Estimated by a model fitted to DFT

* HfZrO4 in Pc, Al substituting for Zr paired with a V_Hf vacancy, an ordered alloy: ML-predicted HSE06 binding energy (positive if they attract) (Al_Zr(-1) + v_Hf(0) → Al_Zr–v_Hf(-1)) 0.83 eV
* monoclinic hafnium oxide in P2₁/c, interstitial vanadium diffusion, singly positive: ML-estimated r2SCAN migration barrier 2.86 eV
* w-AlN, Mn at an Al site paired with O at a N site: ML-predicted HSE06 binding energy of the neutral pair 4.12 eV
* WSe2, In on interstitial sites [+1], bulk 2H: estimated r2SCAN activation energy for migration 1.52 eV
* InGaZnO4 in P2/m, nearest-neighbor pair of a Sn_In substitution and lutetium at an indium site, an ordered alloy: estimated HSE06 binding energy (positive if they attract) (Fermi level at the valence band's top) -0.01 eV
* bulk 2H-WS2, Ga on W's site next to In on W's site: ML-predicted HSE06 fixed-charge binding energy for Ga_W(-1) + In_W(-2) → Ga_W–In_W(-3) -0.79 eV
* monoclinic ZrO2, As on O's site next to Zn on Zr's site: surrogate HSE06 (remark: shallow levels aren't counted) E(+5/+3) − E_VBM 1.09 eV
* HfSiO4 in I41/amd, Se_O + V_O complex, q = 0, zircon-type: ML-estimated HSE06 diffusion barrier 4.39 eV